Properties predicted by machine learning for materials that may not exist (not calculations).

Compound, Space group, Theory, Rigidity modulus [GPa]
Ca3Al2O6, R-3c, ML-r²SCAN, 58